InZrS2 (Pnma, orthorhombic) / ML-DFT (r2SCAN) / spectral reflectance R(λ) at 450 nm: 34.4 %
Ca5MgHf4 (P4/mmm, tetragonal) / ML-DFT (r2SCAN) / spectral reflectance R(λ) at 450 nm: 52.8 %
Sr3Zn5 (Cmcm, orthorhombic) / ML-DFT (r2SCAN) / spectral reflectance R(λ) at 450 nm: 59.9 %
CrIr2As (Fm-3m) / ML-DFT (r2SCAN) / spectral reflectance R(λ) at 450 nm: 53.0 %
Sr2ZrEuN (P4/mmm) / ML-DFT (r2SCAN) / spectral reflectance R(λ) at 450 nm: 39.6 %
Al3In2GaPt (R-3m, rhombohedral) / ML-DFT (r2SCAN) / spectral reflectance R(λ) at 450 nm: 70.0 %
Na3Ca6MgAgPt6 (P4/mmm) / ML-DFT (r2SCAN) / spectral reflectance R(λ) at 450 nm: 49.9 %
La2Pd4CuAl3 (P-4m2) / ML-DFT (r2SCAN) / spectral reflectance R(λ) at 450 nm: 46.2 %
Ba4InGa3Pd3 (P4mm, tetragonal) / ML-DFT (r2SCAN) / spectral reflectance R(λ) at 450 nm: 44.0 %
Ta3Co4Zn (R-3m, rhombohedral) / ML-DFT (r2SCAN) / spectral reflectance R(λ) at 450 nm: 53.7 %
Ca2IrPdAl4 (Amm2, orthorhombic) / ML-DFT (r2SCAN) / spectral reflectance R(λ) at 450 nm: 42.0 %
Pd5PtCu6 (C2/m, monoclinic) / ML-DFT (r2SCAN) / spectral reflectance R(λ) at 450 nm: 56.1 %
Mo2NiRh6 (C2/m) / ML-DFT (r2SCAN) / spectral reflectance R(λ) at 450 nm: 71.9 %
ZrPdZn (Cmcm, orthorhombic) / ML-DFT (r2SCAN) / spectral reflectance R(λ) at 450 nm: 47.5 %
Ti2WPd (P4/mmm, tetragonal) / ML-DFT (r2SCAN) / spectral reflectance R(λ) at 450 nm: 54.2 %
Mg5Zn (P21/c) / ML-DFT (r2SCAN) / spectral reflectance R(λ) at 450 nm: 90.1 %